# Surrogate-model predictions for known or invented materials (not first-principles results)

When MgAlCdAgO4 [P-1, no. 2] is calculated with ML-DFT-r2SCAN, the formation energy from the elements is -2.08 eV per atom. We ran ML-r2SCAN+rVV10 on RbMgBO3 [P2_1/c, no. 14] and found that its formation energy from the elements is -2.65 eV per atom. We ran ML-DFT-r2SCAN on Cu5Si3 [Cmcm] and found that its formation energy from the elements is 0.07 eV per atom. When TcAg4N4 [R3m, no. 160] is calculated with ML-DFT-r2SCAN, the formation energy from the elements is 0.26 eV per atom.